Surrogate-model predictions for possibly hypothetical materials:

ML-r2SCAN+rVV10 predicts that Fr$_{2}$SnCl$_{6}$ (francium tin chloride) (space group Fm-3m, no. 225) has an estimated hydrostatic deformation potential of the gap (dE_g/dlnV) of 1.29 eV.
ML-r2SCAN+rVV10 gives C$_{4}$H$_{14}$CdCl$_{4}$S$_{2}$ (space group P2$_{1}$/c, no. 14) an estimated hydrostatic deformation potential of the gap (dE_g/dlnV) of -0.48 eV.
ML-r2SCAN+U predicts that Cs$_{2}$WF$_{7}$ (cesium tungsten fluoride) (space group P1, no. 1) has an estimated hydrostatic deformation potential of the gap (dE_g/dlnV) of 0.05 eV.
ML-r2SCAN+U gives Cr$_{5}$O$_{12}$Si$_{2}$ (space group P-1, no. 2) an estimated hydrostatic deformation potential of the gap (dE_g/dlnV) of -0.86 eV.
ML-r²SCAN predicts that RbBe2ScAl6V2O18 (space group R-3m) has an estimated hydrostatic deformation potential of the gap (dE_g/dlnV) of -0.77 eV.
ML-r²SCAN predicts that Ni2TeS2O3 (space group Pm-3n) has an estimated hydrostatic deformation potential of the gap (dE_g/dlnV) of -0.79 eV.
ML-r2SCAN+rVV10 gives BeN$_{3}$PZn (space group Cc, no. 9) an estimated hydrostatic deformation potential of the gap (dE_g/dlnV) of -4.29 eV.
ML-r2SCAN+rVV10 predicts that F$_{2}$H$_{6}$N$_{2}$OSeSn (space group P-1, no. 2) has an estimated hydrostatic deformation potential of the gap (dE_g/dlnV) of 1.32 eV.
ML-r²SCAN predicts that AgAuBi$_{2}$In$_{4}$Nb$_{2}$O$_{18}$ (space group P3m1, no. 156) has an estimated hydrostatic deformation potential of the gap (dE_g/dlnV) of -1.92 eV.
ML-r2SCAN+rVV10 gives H$_{21}$C$_{23}$Br$_{3}$N$_{10}$O$_{10}$ (space group P-1, no. 2) an estimated hydrostatic deformation potential of the gap (dE_g/dlnV) of 0.91 eV.
ML-r2SCAN+U predicts that GaVF$_{6}$ (gallium vanadium fluoride) (space group R-3, no. 148) has an estimated hydrostatic deformation potential of the gap (dE_g/dlnV) of -0.08 eV.
ML-r2SCAN+U predicts that O$_{8}$P$_{2}$WZn (space group P2$_{1}$/m, no. 11) has an estimated hydrostatic deformation potential of the gap (dE_g/dlnV) of 0.08 eV.
ML-r²SCAN predicts that BScSrTe$_{4}$ (space group P2$_{1}$/m, no. 11) has an estimated hydrostatic deformation potential of the gap (dE_g/dlnV) of 1.52 eV.
ML-r2SCAN+rVV10 predicts that Ag$_{3}$S$_{2}$SbSe$_{2}$ (space group P-1, no. 2) has an estimated hydrostatic deformation potential of the gap (dE_g/dlnV) of -0.16 eV.
ML-r²SCAN predicts that Al$_{2}$B$_{28}$O (space group P1, no. 1) has an estimated hydrostatic deformation potential of the gap (dE_g/dlnV) of 0.09 eV.
ML-r2SCAN+rVV10 predicts that Ag$_{3}$MnF$_{7}$ (silver manganese fluoride) (space group P4/mnc, no. 128) has an estimated hydrostatic deformation potential of the gap (dE_g/dlnV) of 1.73 eV.
ML-r²SCAN predicts that Al$_{2}$Ba$_{3}$Hf$_{3}$O$_{12}$ (space group P-62m, no. 189) has an estimated hydrostatic deformation potential of the gap (dE_g/dlnV) of -2.98 eV.
ML-r2SCAN+U gives LiCaAsO4 (space group Cmcm) an estimated hydrostatic deformation potential of the gap (dE_g/dlnV) of -3.39 eV.
ML-r²SCAN predicts that Ca7H12Br2 (space group P-6) has an estimated hydrostatic deformation potential of the gap (dE_g/dlnV) of -0.95 eV.
ML-r²SCAN predicts that Al$_{4}$La$_{4}$MgO$_{15}$Ti (space group Cmmm, no. 65) has an estimated hydrostatic deformation potential of the gap (dE_g/dlnV) of -1.52 eV.
ML-r2SCAN+U predicts that GeLa$_{2}$NiO$_{6}$ (space group C2/m, no. 12) has an estimated hydrostatic deformation potential of the gap (dE_g/dlnV) of -0.72 eV.
ML-r²SCAN gives K3Ra4WO4F9 (space group P-1) an estimated hydrostatic deformation potential of the gap (dE_g/dlnV) of -0.38 eV.
ML-r2SCAN+U predicts that Mn2GeF8 (space group C2/m) has an estimated hydrostatic deformation potential of the gap (dE_g/dlnV) of 0.09 eV.
ML-r2SCAN+rVV10 predicts that Ba$_{4}$CaHgAs$_{6}$ (barium calcium mercury arsenide) (space group Cmc2$_{1}$, no. 36) has an estimated hydrostatic deformation potential of the gap (dE_g/dlnV) of 0.38 eV.
ML-r²SCAN predicts that Ag$_{2}$PtO$_{3}$ (silver platinum oxide) (space group Fddd, no. 70) has an estimated hydrostatic deformation potential of the gap (dE_g/dlnV) of -1.32 eV.
ML-r²SCAN gives TeMgGa2O6 (space group C2/c) an estimated hydrostatic deformation potential of the gap (dE_g/dlnV) of -1.89 eV.
ML-r²SCAN predicts that Sr$_{3}$AlAs$_{3}$ (strontium aluminum arsenide) (space group Cmce, no. 64) has an estimated hydrostatic deformation potential of the gap (dE_g/dlnV) of 1.14 eV.
ML-r2SCAN+U predicts that Hg$_{2}$FeNbO$_{6}$ (mercury iron niobium oxide) (space group R3, no. 146) has an estimated hydrostatic deformation potential of the gap (dE_g/dlnV) of -0.74 eV.
ML-r2SCAN+rVV10 gives Ag$_{2}$CdGeS$_{4}$ (space group I-4, no. 82) an estimated hydrostatic deformation potential of the gap (dE_g/dlnV) of -2.01 eV.
ML-r²SCAN gives O$_{5}$Pb$_{3}$Si (space group P2$_{1}$, no. 4) an estimated hydrostatic deformation potential of the gap (dE_g/dlnV) of 0.63 eV.
ML-r2SCAN+U predicts that Ca$_{2}$Ge$_{3}$O$_{8}$ (space group C2/m, no. 12) has an estimated hydrostatic deformation potential of the gap (dE_g/dlnV) of -7.22 eV.
ML-r²SCAN predicts that SiBPN4 (space group R3) has an estimated hydrostatic deformation potential of the gap (dE_g/dlnV) of -2.90 eV.